| formula | symmetry | functional | remark | result |
|---|---|---|---|---|
| Mg₂(Se₂S₅)(SeS₃) | #166 | ML-r2SCAN | - | effective hole mass 1.17 m0 |
| Ba2BiCoO5 | Ima2 | ML-PBEsol+U | without LO-TO splitting | highest phonon wavenumber at q = 0 (without LO–TO splitting) 659 1/cm |
| bilayer CuTe | - | ML-r²SCAN+rVV10 | this method failed a lab check | work of adhesion 0.344 J/m² |
| amorphous Si88La12 oxynitride with 35% N | - | ML-r2SCAN | a learned potential made the glass | energy of formation -2.27 eV/atom |